Calculated results with some random noise added

{"formula": "m-HfO2", "case": "pair made of lithium at an interstitial site and titanium on the hafnium site", "xc": "approximate HSE06 hybrid DFT", "binding energy of the complex (isolated defects minus complex) for Fermi energy at mid-gap [eV]": 0.07}